Output of a DFT surrogate for possibly hypothetical materials (not calculations).

Ca(001) on top of ZrSiO₄(100) (zircon structure) was studied in ML-r²SCAN+rVV10 (remark: this method failed a lab check), where its work of separation equals 1.12 J/m².